Values estimated by a neural network (not simulated directly)

formula	symmetry	system	method	remark	result
Mg<sub>4</sub>Tl<sub>2</sub>CdS<sub>8</sub>	P2<sub>1</sub>, #4	-	ML-GW (G₀W₀@r2SCAN)	-	predicted bandgap energy 3.0 eV
tetragonal AgTaF<sub>6</sub> (001) covered by fcc Ag (110), fit 3	-	-	ML-r2SCAN+rVV10	this method failed a lab check	work of separation (WoS) 0.7 J/m²
I4H6BrCuN10	P2/c	(111) surface	ML-r2SCAN+rVV10	-	surface energy 0.2 J/m²
orthorhombic IrGe (011) contact to β-ZrMo<sub>2</sub>O<sub>8</sub> (001)	-	-	ML-r2SCAN+rVV10 with HSE06 band edges	this method failed a lab check	electron Schottky barrier 0.4 eV
amorphous In87P13 oxide	-	-	ML-r2SCAN+rVV10	a learned potential made the glass	per-atom formation energy -1.9 eV per atom
Mg<sub>6</sub>Sb<sub>2</sub>N	Fm-3m, #225	neutral N vacancy defect (VN), N-rich	ML-r²SCAN	-	formation energy 2.6 eV
TiSe<sub>2</sub>–ML MoTe<sub>2</sub> interface	-	-	ML-r2SCAN+rVV10	-	unrelaxed work of separation W<sub>sep</sub> 0.3 J/m²
Ti<sub>8</sub>CO<sub>7</sub>	Fm-3m, #225	interchange of one C atom and one O atom, charge: 0	ML-r²SCAN	-	E<sub>f</sub> (close antisite pair) 0.0 eV
L10 NbIr (101) contact to monoclinic Y<sub>2</sub>SiO<sub>5</sub> (10-1)	-	-	ML-r2SCAN+rVV10 with HSE06 band edges	this method failed a lab check	electron Schottky barrier 2.0 eV
LiBeCuSb<sub>3</sub>	Pc, #7	-	ML-r²SCAN	-	shear modulus 24 GPa
ZrV<sub>8</sub>Cr<sub>6</sub>Fe<sub>3</sub>Rh<sub>2</sub>	Pm, #6	-	ML-r²SCAN	-	predicted bandgap energy 0.0 eV
Ni<sub>2</sub>Ge<sub>3</sub>O<sub>8</sub>	P4<sub>3</sub>32, #212	neutral Ni vacancy defect (VNi), Ni-rich	ML-r²SCAN	-	formation energy 5.1 eV
crystalline IrNb deposited on HfSiO<sub>4</sub>, with 7 interfacial O atoms per nm²	-	-	ML-r²SCAN	a learned potential made the glass; this method failed a lab check	eWF 5.0 eV
interface of InP with In<sub>0.4375</sub>Al<sub>0.4375</sub>Ga<sub>0.125</sub>Sb on a (001) In<sub>0.125</sub>Al<sub>0.875</sub>Sb substrate	-	-	ML-HSE06 + SOC	this method failed a lab check	valence-band edge of InP above that of In<sub>0.4375</sub>Al<sub>0.4375</sub>Ga<sub>0.125</sub>Sb -0.6 eV
Cs<sub>2</sub>BeH<sub>4</sub>	Pnma, #62	-	ML-r²SCAN	-	ΔH<sub>f</sub> -0.4 eV per atom
Co<sub>4</sub>Sb<sub>3</sub>As<sub>3</sub>Se<sub>2</sub>	Amm2, #38	(031) facet	ML-r²SCAN	-	work function φ 4.8 eV
Sb	R-3m, #166	dilute Sn dopant	ML-r2SCAN+rVV10	-	heat of solution ΔH<sub>sol</sub> from the pure element 0.1 eV
cubic perovskite-structured SrMoO<sub>3</sub> (110) covered by Al<sub>3</sub>Sc (111)	-	-	ML-r2SCAN+rVV10	this method failed a lab check	interfacial cleavage energy 2.0 J/m²
Ag2KNp2O7	P1	-	ML-r²SCAN	-	conduction-band effective mass 6 m0
ScCo on Si(110)	-	-	ML-r2SCAN with HSE06 band edges	this method failed a lab check	electron Schottky barrier 0.3 eV
MgGeO<sub>3</sub>	C2/m, #12	(11-2) facet	ML-PBEsol	-	ionization potential (IP) 7.0 eV
Ta2AlC on ZnSe(001)	-	-	ML-r²SCAN	-	specific interfacial energy 0.3 J/m²
HfN (100)–ML WS<sub>2</sub> interface	-	-	ML-r2SCAN+rVV10 with HSE06 band edges	this method failed a lab check	electron Schottky barrier 0.3 eV
interface of CaHfO<sub>3</sub> with CaZrO<sub>3</sub> on a (001) AgNbO<sub>3</sub> substrate	-	-	an ML model of a dielectric-dependent hybrid + SOC	this method failed a lab check	conduction-band edge of CaZrO<sub>3</sub> above that of CaHfO<sub>3</sub> -0.5 eV